Approximate values: calculated results with some random noise added.

The transition level above valence band (+1/0) that approximate PBE0 assigns to a nearest-neighbor V_O–Na_Mg pair in magnesium oxide (MgO) is about 3.18 eV.
The transition level above valence band (+1/-1) for S on O's site next to interstitial K in α-quartz SiO2 (P3221) (remark: S_O–K_i(+1) is lower with its parts further apart; the host may rearrange around S_O–K_i(-1)), according to approximate PBE0, is 6.3 eV.
Evaluating the transition level above valence band (-1/-2) for a nearest-neighbor Ta_Zr–Mg_Zr pair in baddeleyite (ZrO2) with approximate hybrid DFT (HSE06) gives about 5.36 eV.
According to approximate DFT (r2SCAN), the transition level above valence band (+4/+3) for N on O's site next to a vacancy of O in α-Al2O3 (R-3c) equals about 0.08 eV.
For N on As's site next to a vacancy of Ga in zinc-blende GaAs (F-43m), the approximate hybrid DFT (HSE06) transition level above valence band (-2/-3) is about 0.9 eV.
Density functional theory with approximate PBE0 puts the transition level above valence band (+1/-1) for Zr on Sc's site in cubic Sc2O3 (Ia-3) at 5.7 eV.
System: C on O's site next to a vacancy of O in bixbyite In2O3 (Ia-3) (remark: C_O–v_O(+8) may not be converged; C_O–v_O(+6) may not be converged; the host may rearrange around C_O–v_O(+8)); functional: approximate PBE0; transition level above valence band (+8/+6): about 1.52 eV.
Approximate DFT (r2SCAN) predicts the transition level above valence band (0/-2) for a nearest-neighbor O_i–O_i pair in monoclinic Ga2O3 to be about 1.81 eV.
In this work, the transition level above valence band (+2/+1) for C on O's site next to S on O's site in monoclinic HfO2 (P21/c) (remark: a level of C_O–S_O may be missing) at the approximate PBE0 level is about 2.7 eV.
This section concerns a nearest-neighbor H_i–V_Si pair in zircon-type HfSiO4 (remark: the host may rearrange around v_Si–H_i(+1); the host may rearrange around v_Si–H_i(0)), whose transition level above valence band (+1/0) in approximate hybrid DFT (HSE06) is 1.79 eV.
The approximate PBE0 result for the transition level above valence band (+1/0) of a nearest-neighbor P_Si–Mg_Si pair in beta-Si3N4 (P63/m) is about 0.64 eV.
Next is a nearest-neighbor Ta_Hf–Al_Hf pair in m-HfO2, where approximate DFT (r2SCAN) puts the transition level above valence band (-1/-2) at 4.53 eV.
With approximate PBE0, the transition level above valence band (+2/0) for O vacancy in rutile GeO2 (P42/mnm) is 2.91 eV.
The approximate PBE0 data give the transition level above valence band (0/-2) for S on O's site next to Sn on Hf's site in monoclinic HfO2 (P21/c) (remark: a level of S_O–Sn_Hf may be missing) as about 4.94 eV.
